Bi3 Cl4 La1 O4 in Amm2, no. 38 was studied in ML-r2SCAN, where its cohesion energy equals 4.26 eV atom⁻¹.